Estimated by a model fitted to DFT

crystal  symmetry  case  functional  result
GaSb  -  (O$_\text{i}$ + Al$_\text{Ga}$) complex  ML-DFT-HSE06  complex binding energy (neutral defects, isolated defects minus complex) 0.27 eV
4H-SiC  -  (Cu$_\text{i}$ + Ag$_\text{Si}$) complex  estimated DFT-HSE06  complex binding energy (neutral defects, isolated defects minus complex) 2.98 eV
alpha-quartz SiO$_{2}$  P3$_{2}$21  (S$_\text{O}$ + Ag$_\text{Si}$) complex  surrogate DFT-HSE06  complex binding energy ((Ag$_\text{Si}$–S$_\text{O}$)$^{+3}$ formed from Ag$_\text{Si}^{+1}$ + S$_\text{O}^{+2}$, isolated defects minus complex) 6.92 eV
diamond (C)  -  (Cu$_\text{i}$ + Si$_\text{C}$) complex  ML-predicted DFT-HSE06  complex binding energy (neutral defects, isolated defects minus complex) 0.18 eV
wurtzite ZnO  P63mc  Si on O's site next to interstitial Fe  ML-estimated DFT-HSE06  complex binding energy (neutral defects, isolated defects minus complex) 0.69 eV
tungstenite (WS$_{2}$)  P6$_{3}$/mmc  (Cu$_\text{i}$ + v$_\text{S}$) complex  ML-estimated DFT-HSE06  complex binding energy ((v$_\text{S}$–Cu$_\text{i}$)$^{-1}$ formed from v$_\text{S}^{-1}$ + Cu$_\text{i}^{0}$, isolated defects minus complex) 1.75 eV
GaN  -  (Ti$_\text{Ga}$ + Si$_\text{Ga}$) complex  ML-DFT-HSE06  complex binding energy (neutral defects, isolated defects minus complex) 0.08 eV
monoclinic HfO$_{2}$  P2$_{1}$/c  (Si$_\text{Hf}$ + As$_\text{Hf}$) complex  estimated DFT-HSE06  complex binding energy ((As$_\text{Hf}$–Si$_\text{Hf}$)$^{-3}$ formed from As$_\text{Hf}^{-1}$ + Si$_\text{Hf}^{-2}$, isolated defects minus complex) 0.61 eV
antiferrodistortive SrTiO$_{3}$  -  (Mo$_\text{Sr}$ + B$_\text{Ti}$) complex  surrogate DFT-HSE06  complex binding energy (Fermi energy at the conduction band edge, isolated defects minus complex) 0.1 eV
α-Al2O3  R-3c  Mg on Al's site next to Na on Al's site  ML-predicted DFT-HSE06  complex binding energy (neutral defects, isolated defects minus complex) 0.91 eV
ZrSiO$_{4}$  I4$_{1}$/amd  (Ge$_\text{Zr}$ + Ag$_\text{Zr}$) complex  ML-DFT-HSE06  complex binding energy ((Ag$_\text{Zr}$–Ge$_\text{Zr}$)$^{-2}$ formed from Ag$_\text{Zr}^{-2}$ + Ge$_\text{Zr}^{0}$, isolated defects minus complex) 0.34 eV
β-Ga2O3  C2/m  Cd on Ga's site next to Li on Ga's site  ML-DFT-HSE06  complex binding energy (neutral defects, isolated defects minus complex) 1.13 eV
Ge  -  (Cu$_\text{i}$ + Be$_\text{Ge}$) complex  ML-DFT-HSE06  complex binding energy ((Be$_\text{Ge}$–Cu$_\text{i}$)$^{-1}$ formed from Be$_\text{Ge}^{-2}$ + Cu$_\text{i}^{+1}$, isolated defects minus complex) 0.77 eV
alpha-quartz GeO2  P3121  Ca on Ge's site next to interstitial Ni  surrogate DFT-HSE06  complex binding energy ((Ca$_\text{Ge}$–Ni$_\text{i}$)$^{+1}$ formed from Ca$_\text{Ge}^{0}$ + Ni$_\text{i}^{+1}$, isolated defects minus complex) 2.9 eV
HfZrO$_{4}$  Pc  (Zn$_\text{Hf}$ + B$_\text{Hf}$) complex, ordered alloy  surrogate DFT-HSE06  complex binding energy (neutral defects, isolated defects minus complex) 1.3 eV
zinc-blende GaP  F-43m  W on Ga's site next to interstitial Ni  ML-DFT-HSE06  complex binding energy ((W$_\text{Ga}$–Ni$_\text{i}$)$^{+2}$ formed from W$_\text{Ga}^{+2}$ + Ni$_\text{i}^{0}$, isolated defects minus complex) 0.15 eV
2H-MoS$_{2}$  -  (Cl$_\text{i}$ + Nb$_\text{Mo}$) complex  surrogate DFT-HSE06  complex binding energy (neutral defects, isolated defects minus complex) 1.62 eV
rutile SnO$_{2}$  P4$_{2}$/mnm  (Y$_\text{Sn}$ + Cl$_\text{O}$) complex  ML-estimated DFT-HSE06  complex binding energy (neutral defects, isolated defects minus complex) 2.88 eV
zinc-blende SiGe  F-43m  (S$_\text{Si}$ + As$_\text{Si}$) complex, ordered alloy  ML-predicted DFT-HSE06  complex binding energy ((As$_\text{Si}$–S$_\text{Si}$)$^{+2}$ formed from As$_\text{Si}^{+1}$ + S$_\text{Si}^{+1}$, isolated defects minus complex) -0.16 eV
alpha-SnO  -  (Si$_\text{O}$ + Mg$_\text{Sn}$) complex  estimated DFT-HSE06  complex binding energy ((Mg$_\text{Sn}$–Si$_\text{O}$)$^{+2}$ formed from Mg$_\text{Sn}^{-2}$ + Si$_\text{O}^{+4}$, isolated defects minus complex) 2.97 eV
cubic Sc$_{2}$O$_{3}$  -  (S$_\text{O}$ + Ge$_\text{Sc}$) complex  ML-DFT-HSE06  complex binding energy ((Ge$_\text{Sc}$–S$_\text{O}$)$^{+5}$ formed from Ge$_\text{Sc}^{+1}$ + S$_\text{O}^{+4}$, isolated defects minus complex) -0.1 eV
CdTe  -  (Na$_\text{Cd}$ + Mo$_\text{Cd}$) complex  ML-DFT-HSE06  complex binding energy ((Mo$_\text{Cd}$–Na$_\text{Cd}$)$^{+1}$ formed from Mo$_\text{Cd}^{+1}$ + Na$_\text{Cd}^{-1}$ + h⁺, isolated defects minus complex) 0.34 eV
bixbyite In2O3  Ia-3  Cd on In's site next to interstitial Be  ML-predicted DFT-HSE06  complex binding energy (Fermi energy at mid-gap, isolated defects minus complex) 1.26 eV
GaAs  -  (Li$_\text{i}$ + Ti$_\text{Ga}$) complex  surrogate DFT-HSE06  complex binding energy (Fermi energy at the valence band edge, isolated defects minus complex) -0.29 eV